ML-PBEsol+U, on the structure from r2SCAN+U predicts that FeSn2NbO8 (space group #65) has a high-frequency dielectric constant of 5.84.
ML-DFT (r2SCAN) predicts that ZrFeCo4 (space group #216) has a bulk modulus B0 of 181 GPa.
ML-DFT (r2SCAN) gives the crystalline V3Zr/a-HfO2 interface, interfacial oxygen 4.5 nm⁻² (remark: a learned potential made the glass; this method failed a lab check) an effective work function of 3.59 eV.
ML-r2SCAN+U and HSE06 predicts that CaNi3O7 (space group R-3) has a high-frequency dielectric constant of 6.52.
ML-r2SCAN+rVV10 predicts that amorphous SiAlOxNy (Si:Al = 50:50, O:N = 91:9) (remark: a learned potential made the glass) has a ρ of 2.72 g/cm^3.
ML-r2SCAN+rVV10 predicts that amorphous Ti0.69Si0.31O2 (remark: a learned potential made the glass) has a Young modulus of 91 GPa.
an ML model of a dielectric-dependent hybrid with spin–orbit coupling predicts that the β-Ga0.5Al1.5O3/β-Ga0.75Al1.25O3 heterojunction grown on β-Ga2O3(010) (remark: this method failed a lab check) has a valence band offset (β-Al1.5Ga0.5O3 relative to β-Al1.25Ga0.75O3) of -0.06 eV.
ML-DFT (r2SCAN) predicts that the crystalline WTa/a-Al2O3 interface (remark: a learned potential made the glass; this method failed a lab check) has an effective work function of 4.17 eV.
ML-DFT (r2SCAN) gives the (010) surface of AuPO4 (space group C2/c) an ionization potential of 7.98 eV.
ML-DFT (r2SCAN) gives Sc2HfIr4Sb4 (space group #121) (remark: without LO-TO splitting) a maximum zone-center phonon frequency (no LO-TO splitting) of 255 1/cm.
ML-DFT (r2SCAN) gives an indium bismuthide(1 3 0) slab (space group #64) a S adsorption energy (r2SCAN) of -0.31 eV.
ML-DFT (r2SCAN) predicts that amorphous Fe37Ba32Co21Hf10 (remark: a learned potential made the glass) has a ρ of 6.16 g/cm^3.
ML-r2SCAN with HSE06 band edges gives iron substituting for yttrium in YSO (space group #14) (defect formation energy minimized over growth conditions) (remark: further charges may be stable) a midgap formation energy of 1.05 eV.
ML-DD-RSH-CAM predicts that O vacancy in Zn2AlO2N (space group Cmc21) (remark: further charges may be stable) has an E(1+/0) - E_VBM of 2.38 eV.
ML-RPBE gives a BaCo3Si2(0001) slab (space group #194) a RPBE adsorption energy of CO of -1.18 eV.
ML-DFT (r2SCAN) gives a MnRe3C2(0001) slab (space group #187) a surface energy per unit area of 3.15 J/m2.
ML-DFT (r2SCAN) gives HfTi4Nb3ReRu6 (space group #164) a predicted energy gap of 0.00 eV.
ML-DD-RSH-CAM gives hafnium substituting for scandium in yttrium scandate (space group #62) (remark: further charges may be stable) an E(1+/0) - E_VBM of 6.63 eV.
ML-DFT (r2SCAN) gives a palladium monogermanide(01-15) slab (space group #166) a surface energy per unit area of 0.93 J/m2.
ML-DFT (r2SCAN) gives a solid solution of osmium in tungsten at a temperature of 550 K a free energy of grain boundary segregation of -1.24 eV.
ML-r2SCAN+U predicts that Sn5W8O22 (space group P63/m) has a formation energy per atom of -1.92 eV/atom.
ML-DFT (r2SCAN) predicts that amorphous SiAlOxNy (Si:Al = 56:44, O:N = 64:36) (remark: a learned potential made the glass) has a predicted E_gap (incl. tail states) of 3.53 eV.
an ML model of a dielectric-dependent hybrid with spin–orbit coupling gives PbTiO3/YScO3 on GdScO3(001) (remark: this method failed a lab check) a valence band offset (PbTiO3 relative to YScO3) of 1.10 eV.
ML-DFT (r2SCAN) gives In2ZrCo9 (space group #166) a formation energy per atom of 0.02 eV/atom.
ML-DFT (r2SCAN) gives a solid solution of manganese in tungsten at a temperature of 500 K a free energy of grain boundary segregation of -0.67 eV.
ML-DFT (r2SCAN) gives the neutral cesium vacancy in Cs3NiO3 (space group #14) (under cesium-rich conditions) a formation enthalpy of 2.51 eV.
ML-DFT (r2SCAN) gives Se2HfZr (space group #25) a formation energy per atom of -1.44 eV/atom.
ML-DFT (r2SCAN) predicts that Y3MgAl2 (space group P4/mmm) has a formation energy per atom of -0.33 eV/atom.
ML-r2SCAN+rVV10 predicts that a gallium(III) phosphide(2 0 1) slab (space group #205) has a surface energy per unit area of 0.90 J/m2.
ML-DFT (r2SCAN) gives CaMg2ZnF8 (space group #65) (remark: without LO-TO splitting) a maximum zone-center phonon frequency (no LO-TO splitting) of 527 1/cm.
ML-r2SCAN+rVV10 gives Ca2GeSe4 (space group #62) (at T = 300 K) a κ_lat without phonon-isotope scattering of 2.37 W/m·K.
ML-DFT (r2SCAN) gives the crystalline MoScN2/a-Al2O3 interface, interfacial oxygen 2 nm⁻² (remark: a learned potential made the glass; this method failed a lab check) an effective work function of 4.80 eV.